Neural-network predictions for possibly hypothetical materials (not calculations):

Compound & Space group & System & Method & Heat of solution from its element [eV] \\
\hline
Pd & P6$_{3}$/mmc & dilute-limit Si incorporation & ML-r²SCAN & -1.85 \\